# Learned estimates of DFT results for known or invented materials

[ML-r²SCAN] SrPdAg2 (space group P4/mmm, #123): plasma energy = 4.67 eV
[ML-r2SCAN+rVV10] PdAs2S4 (space group P-3m1, #164): plasma energy = 2.12 eV
[ML-r²SCAN] Y2RhSi2 (space group C2/m, #12): plasma energy = 2.55 eV
[ML-r²SCAN] ReFeAs (space group Pnma): plasma energy = 1.49 eV
[ML-r²SCAN] Nd2PtGe2 (space group P-3, #147): plasma energy = 2.13 eV
[ML-r²SCAN] ErMg2Sn4 (space group Immm, #71): r2SCAN plasma frequency = 4.84 eV
[ML-r²SCAN] In15Cu11Sn5W4 (space group C2/m): plasma energy = 3.03 eV
[ML-r²SCAN] Sr2Au3Sn (space group Imm2, #44): plasma energy = 3.92 eV
[ML-r²SCAN] Er2Co2Mg (space group Immm, #71): plasma energy = 2.45 eV
[ML-r²SCAN] Zr3B2 (space group P4/mbm, #127): plasma energy = 3.78 eV
[ML-r²SCAN] SrRh6SbAs3 (space group P63/mmc): plasma energy = 3.12 eV
[ML-r²SCAN] Mn9TiIn2 (space group P4/mmm, #123): plasma energy = 3.06 eV
[ML-r²SCAN] Y2Au2Zn15 (space group R-3m, #166): plasma energy = 4.29 eV
[ML-r²SCAN] Cs2Rh6Si (space group Fm-3m): plasma energy = 3.55 eV
[ML-r²SCAN] CaSc2SiN (space group P4/mmm, #123): plasma energy = 3.23 eV
[ML-r²SCAN] MgZr3Ti (space group C2/m, #12): plasma energy = 2.12 eV